Surrogate-model predictions

antiperovskite Sr₃BiN(110) on top of cubic LiBr(100) by ML-predicted r2SCAN+rVV10 → work of separation 0.39 J/m²
P6/mmm LaZn5(0001) on C2/c Nb2O5(100) by ML-predicted r2SCAN+rVV10 (remark: this method failed a lab check: work of separation) → work of separation 1.46 J/m²
cubic Cu₃TaSe₄(100) on top of cubic LaAlO₃(100) by ML-predicted r2SCAN+rVV10 → work of separation 1.13 J/m²
Pnna BiTaO4(010) on Fm-3m Mg2Sn(111) by ML-predicted r2SCAN+rVV10 → work of separation 1.27 J/m²
P21/c Ca3WO6(10-1) on F-43m BAs(110) by ML-predicted r2SCAN+rVV10 → work of separation 1.51 J/m²
rhombohedral RbSmSe₂(0001) on top of monoclinic YNbO₄(010) by ML-predicted r2SCAN+rVV10 → work of separation 0.27 J/m²
cubic ErNiSb(110) on top of cubic SnF₃(110) by ML-predicted r2SCAN+rVV10 → work of separation 2.07 J/m²
CoAl(110)/C-ended antiperovskite-type Ti₃AlC(001) stack by ML-predicted r2SCAN+rVV10 (remark: this method has passed no lab check, and failed one on pairs that react) → work of separation 3.43 J/m²
tetragonal SrNb₄O₆(001) on top of cubic La(100) by ML-predicted r2SCAN+rVV10 → work of separation 1.86 J/m²
Sr(111)/rhenium trioxide-type ReO₃(110) stack by ML-predicted r2SCAN+rVV10 (remark: this method has passed no lab check, and failed one on pairs that react) → work of separation 2.59 J/m²
orthorhombic V₃B₄(001) on top of cubic CdTe(100) by ML-predicted r2SCAN+rVV10 (remark: this method failed a lab check: work of separation) → work of separation 1.95 J/m²
F-43m ZnTe(110) on Pnma GaO2H(100) by ML-predicted r2SCAN+rVV10 → work of separation 0.49 J/m²
Pt(111)/tugarinovite-type MoO₂(010) stack by ML-predicted r2SCAN+rVV10 (remark: this method has passed no lab check, and failed one on pairs that react) → work of separation 0.91 J/m²
monoclinic Ga₄GeO₈(001) on top of L-Mg₂NF(001) by ML-predicted r2SCAN+rVV10 → work of separation 1.67 J/m²
rhombohedral RbSmSe₂(101̄4) on top of tetragonal PdS(110) by ML-predicted r2SCAN+rVV10 → work of separation 0.63 J/m²
cubic HoTe(100) on top of trigonal TiSe₂(0001) by ML-predicted r2SCAN+rVV10 → work of separation 0.91 J/m²